K$_6$Te$_2$O$_9$ (C2/c, no. 15); ML-r2SCAN meta-GGA; elastic constant (C33): 81 GPa